Rough figures, taken from calculations and perturbed at random.

The entry for a complex of a missing Zn atom and a substitutional P impurity at the Te site (v(Zn)–P(Te)) in ZnTe (remark: P_Te–v_Zn can rearrange into a lower defect) records the approximate DFT-HSE06 pairing energy (energy cost of separating the pair) for neutral defects as about 0.2 eV.
According to approximate DFT-HSE06, the pairing energy (energy cost of separating the pair) for neutral defects for a complex of a missing Te atom and a substitutional As impurity at the Te site (v(Te)–As(Te)) in CdTe equals 1.7 eV.
The approximate DFT-HSE06 number for the pairing energy (energy cost of separating the pair) for neutral defects of a complex of a missing Si atom and a substitutional P impurity at the C site (v(Si)–P(C)) in 4H-SiC (remark: P_C–v_Si(0) can rearrange into a lower defect; P_C–v_Si can rearrange into a lower defect; v_Si can rearrange into a lower defect) is about 4.12 eV.
Approximate DFT-HSE06 puts the pairing energy (energy cost of separating the pair) for neutral defects for a complex of a substitutional Ga impurity at the Hf site and a substitutional Ga impurity at the Hf site (Ga(Hf)–Ga(Hf)) in ordered Hf₀.₅Zr₀.₅O₂ (Pc, an ordered alloy) (remark: the host may rearrange around Ga_Hf–Ga_Hf(0)) at 1.7 eV.
The approximate DFT-HSE06 functional places the pairing energy (energy cost of separating the pair) for neutral defects for a complex of a substitutional S impurity at the O site and a substitutional In impurity at the Hf site (S(O)–In(Hf)) in monoclinic HfO₂ (remark: a level of In_Hf–S_O may be missing) at 1.67 eV.
For a complex of substitutional Sb and substitutional Sb (Sb(Ge)–Sb(Ge)) in Ge, we find the approximate DFT-HSE06 pairing energy (energy cost of separating the pair) for neutral defects to be -0.34 eV.
If you need the pairing energy (energy cost of separating the pair) for neutral defects for a complex of a substitutional Si impurity at the Ga site and a substitutional S impurity at the As site (Si(Ga)–S(As)) in CuAu-I ordered In₀.₅Ga₀.₅As (P-4m2, an ordered alloy), approximate DFT-HSE06 gives -0.59 eV.
Density functional theory with approximate DFT-HSE06 puts the pairing energy (energy cost of separating the pair) for neutral defects for a complex of a substitutional Cd impurity at the Ga site and a substitutional C impurity at the N site (Cd(Ga)–C(N)) in GaN at 0.88 eV.
This section concerns a complex of a substitutional N impurity at the O site and a substitutional Ca impurity at the La site (N(O)–Ca(La)) in rhombohedral AlLaO₃ (R-3c) (remark: the host may rearrange around Ca_La–N_O(0)), whose pairing energy (energy cost of separating the pair) for neutral defects in approximate DFT-HSE06 is about 1.62 eV.
For N on Te's site next to interstitial H in ZnTe (F-43m), the pairing energy (energy cost of separating the pair) for neutral defects expected from approximate DFT-HSE06 is 4.6 eV.
Going by approximate DFT-HSE06, the pairing energy (energy cost of separating the pair) for neutral defects for a complex of a H interstitial and a substitutional S impurity at the As site (Hᵢ–S(As)) in CuAu-type In₀.₅Ga₀.₅As (an ordered alloy) should be -0.3 eV.
Turning to a complex of a substitutional In impurity at the Ga site and a substitutional Ca impurity at the Ga site (In(Ga)–Ca(Ga)) in GaN, the approximate DFT-HSE06 pairing energy (energy cost of separating the pair) for neutral defects amounts to about -0.05 eV.
For the pairing energy (energy cost of separating the pair) for neutral defects of B on N's site next to Mg on B's site in h-BN (P63/mmc), approximate DFT-HSE06 yields about 3.41 eV.
In the approximate DFT-HSE06 description of a complex of a missing Si atom and a substitutional B impurity at the Si site (v(Si)–B(Si)) in zincblende Si₀.₅Ge₀.₅ (F-43m, an ordered alloy) (remark: B_Si–v_Si can rearrange into a lower defect; B_Si(-1) can rearrange into a lower defect), the pairing energy (energy cost of separating the pair) for neutral defects is 0.62 eV.
